A fitted model's guesses for possibly hypothetical materials

Calculations on Rb2CeFe2O6 [R-3m] with ML-HSE06 yield an estimated band gap of 3.3 eV.
Calculations on PdTcBr6 [C2/m] with ML-r2SCAN+rVV10 yield a mean lattice thermal conductivity with one isotope of each element at 300 K by the Boltzmann equation in r2SCAN of 1.5 W/(m K).
Calculations on the interface of Al0.75In0.25N with Ga0.75In0.25N, strained to GaN (0001) with ML-HSE06 with spin–orbit coupling (remark: this method failed a lab check) yield a hole barrier from the first layer into the second of -0.4 eV.
Calculations on tin substituting for indium in CuInO2 [R-3m] with ML-DD-RSH-CAM (remark: further charges may be stable) yield a transition level above valence band (+1/0) of 2.4 eV.